Surrogate-model predictions for known or invented materials:

According to ML-r2SCAN+D4, a (01-14)-oriented surface of trigonal InHf5La2GeC4 (space group P-3m1, #164) has a surface formation energy of 1.64 J m⁻².
At the ML-r2SCAN+rVV10 with HSE06 band edges level, P-3m1 PtTe2(0001) on F-43m TiNiSn(110) (remark: this method failed a lab check) shows an n-SBH of -0.05 eV.
According to ML-r²SCAN, the Zr2Cu/4H-SiC(000-1) metal-semiconductor junction has an interfacial energy of 0.82 J m⁻².
At the ML-r2SCAN+rVV10 level, the KMgF3(110) [Pm-3m]/Gd2BiO2(101) [I4/mmm] interface (remark: this method failed a lab check) shows a W_sep of 0.93 J m⁻².
According to ML-r²SCAN, monoclinic TiLaAsS6 (space group C2, #5) (at T = 300 K) has an isotopically pure κ_ph of 1.15 W/m·K.
According to ML-r2SCAN+rVV10, B0.54Y0.34P0.12O1.62 glass (remark: a learned potential made the glass) has a density of 3.46 g/cc.
At the ML-r²SCAN level, hexagonal Ga5Ba5Ge (space group P-6m2, #187) shows a predicted bandgap of 0.00 eV.
According to ML-r²SCAN, the point defect V_{Al}^{0} in hexagonal AlZn3 (space group P63/mmc, #194) (μ_Al at the Al-rich limit) has a formation enthalpy of 0.24 eV.
At the ML-r2SCAN with HSE06 band edges level, YH2 on 4H-SiC(000-1) (remark: this method failed a lab check) shows an n-SBH of 2.28 eV.
According to ML-HSE06 + spin-orbit coupling, Al0.875Ga0.125As/Si0.875Ge0.09375Sn0.03125 on In0.375Ga0.625As(001) (remark: this method failed a lab check) has a conduction band offset E_c(Si0.875Ge0.09375Sn0.03125) − E_c(Al0.875Ga0.125As) of -0.65 eV.
According to ML-r²SCAN, Te and Rb on each other's sites in orthorhombic InRb6Te6As4 (space group Cmc21, #36) (charge: 0) has an energy cost of swapping two nearby atoms of 1.91 eV.
According to ML-r2SCAN+U, the (01-1) surface of NiMnIn2O6 (space group P-1) has a surface formation energy of 1.38 J m⁻².
At the ML-r²SCAN level, a (0001)-oriented surface of hexagonal TaCsO2 (space group P63/mmc, #194) shows an ionization potential (IP) of 2.21 eV.
According to ML-HSE06, monoclinic Ag2Ho2VO6H (space group P21/m, #11) (remark: 4f levels left out) has a predicted bandgap of 3.14 eV.
At the ML-r2SCAN+rVV10 with HSE06 band edges level, CuAlO2(11-20) [P63/mmc] deposited on As2Te3(100) [C2/m] shows a valence band offset E_v(CuAlO2) − E_v(As2Te3) of -0.50 eV.
At the ML-r2SCAN+U+rVV10 and HSE06 level, hexagonal Mo2Rb3Cl9 (space group P63/mmc, #194) shows a static k value of 5.95.